# Predictions of a model fitted to DFT (not calculations)

Calculations on C15H13F [Cc, No. 9] with ML-r2SCAN+rVV10 yield a F_vib(600 K) of 141 meV/atom. Calculations on AlNi6Y22 [Fm-3m, No. 225] with ML-r²SCAN yield a F_vib(600 K) of -210 meV/atom. With ML-r²SCAN, we obtain for Pb(PF6)F [P-1] a F_vib(600 K) of -74 meV/atom. With ML-r²SCAN, we obtain for BiO4Zr2 [C2/c, No. 15] a F_vib(600 K) of -79 meV/atom.